Task: estimate the ML-r²SCAN result for monoclinic IrNi₆V₂ (C2/m, no. 12).
Answer: second-order elastic constant C12 203 GPa

Q: What does ML-r2SCAN+U give for orthorhombic Co₃O₁₄Sr₆Zr (P2₁2₁2, no. 18)?
A: The second-order elastic constant C12 is 73 GPa.